Calculated results with some random noise added

When vanadium at the Si position neighboring Cl at the C position in 4H-silicon carbide is calculated with approximate HSE06, the (+2/+1) CTL below the CBM is 1.06 eV.